Estimated by a model fitted to DFT

ML-estimated HSE06 predicts that the (Cuᵢ + Re_Hf) complex in monoclinic hafnium oxide has a binding energy (positive if they attract) (Re_Hf(-2) + Cu_i(-1) → Re_Hf–Cu_i(-3)) of 0.69 eV.